Every entry in this file is a machine-learned estimate of what the listed functional would return, not a calculated or measured result. Some random noise has been added.

The ML-estimated DFT (r2SCAN) number for the segregation energy per dopant atom of the Na_i defect at the interface between Sr5Ge3 and Si(110) (remark: an idealized interface) is -1.42 eV.
With exchange and correlation described by ML-estimated DFT (r2SCAN), the interfacial segregation energy (energy at the preferred interface site, taking the semiconductor interior as zero) for substitutional S at the Si(001) face beneath a layer of PtZn (remark: an idealized interface) is -1.9 eV.
ML-estimated hybrid DFT (HSE06) | the Ni–Mn complex (Ni_{i}–Mn_{i}) in silicon-I | pair binding energy (neutral pair from neutral constituents, energy released on pairing) | 1.5 eV
The ML-estimated r²SCAN+rVV10 work of separation for the W(110)/TaN-ended Ta2N(10-11) (ε-Fe2N type) junction incorporating an amount of C equivalent to 0.80 ML (remark: this method has passed no lab check, and failed one on pairs that react) is about 3.59 J/m².
